Estimated by a model fitted to DFT

Within ML-HSE06 hybrid DFT, Sc on Si's site next to interstitial K in alpha-quartz SiO2 in P3221 is found to have an association energy for p-type limit, E_F = E_v (positive if bound) of 0.46 eV.

Within ML-predicted HSE06 hybrid DFT, the hafnium-carbon pair (Hf_Si–Cᵢ) in diamond cubic Si is found to have an association energy for neutral pair from neutral constituents (positive if bound) of 0.74 eV.

The manganese-nitrogen pair (Mn_Hf–N_O) in ferroelectric orthorhombic HfO₂ was studied in surrogate HSE06 hybrid DFT, where its association energy for Mn_Hf⁻¹ + N_O⁻¹ → (Mn_Hf–N_O)⁻² (positive if bound) equals 0.05 eV.

The fluorine-lithium pair (Fᵢ–Liᵢ) in B4 ZnO was studied in ML-predicted HSE06 hybrid DFT, where its association energy for Fᵢ⁻¹ + Liᵢ⁺¹ → (Fᵢ–Liᵢ)⁰ (positive if bound) equals 0.84 eV.

The aluminum-oxygen pair (Al_Si–Oᵢ) in 3C-SiC was studied in ML-predicted HSE06 hybrid DFT, where its association energy for Al_Si⁻¹ + Oᵢ⁺¹ → (Al_Si–Oᵢ)⁰ (positive if bound) equals 1.04 eV.

The magnesium-zirconium pair (Mg_Ga–Zr_Ga) in cubic GaAs was studied in ML-estimated HSE06 hybrid DFT, where its association energy for Mg_Ga⁻¹ + Zr_Ga⁺¹ → (Mg_Ga–Zr_Ga)⁰ (positive if bound) equals 0.3 eV.

Within estimated HSE06 hybrid DFT, the hafnium-nickel pair (Hf_Zn–Niᵢ) in cubic ZnSe is found to have an association energy for E_F = E_v + E_g/2 (positive if bound) of 0.17 eV.